These calculated values have been blurred a little, so none is exact

Task: estimate the approximate HSE06 hybrid DFT result for the Si_Hf–Ti_Hf complex in hafnon (HfSiO4) (remark: the host may rearrange around Si_Hf–Ti_Hf(+2); the host may rearrange around Si_Hf(+2)).
Answer: binding energy (Si_Hf^{••} + Ti_Hf^{×} -> (Si_Hf-Ti_Hf)^{••}, isolated defects minus complex) 0.57 eV

Q: What does approximate HSE06 hybrid DFT give for the B_Si–Sb_Si complex in zinc-blende SiGe (space group F-43m) (ordered alloy structure) (remark: B_Si(-1) can rearrange into a lower defect)?
A: The binding energy (B_Si′ + Sb_Si^{•} -> (B_Si-Sb_Si)^{×}, isolated defects minus complex) is 0.68 eV.

Q: What does approximate HSE06 hybrid DFT give for Ge on Al's site next to a vacancy of O in alpha-Al2O3 (space group R-3c) (remark: Ge_Al–v_O can rearrange into a lower defect)?
A: The binding energy (neutral defects, isolated defects minus complex) is 2.52 eV.

Q: What does approximate HSE06 hybrid DFT give for Li on Zn's site next to a vacancy of In in InGaZnO4 (space group P2/m) (an ordered alloy) (remark: Li_Zn–v_In(0) can rearrange into a lower defect; the host may rearrange around Li_Zn–v_In(0); Li_Zn–v_In can rearrange into a lower defect; the host may rearrange around v_In(0))?
A: The binding energy (Li_Zn^{×} + V_In^{×} -> (Li_Zn-V_In)^{×}, isolated defects minus complex) is 0.9 eV.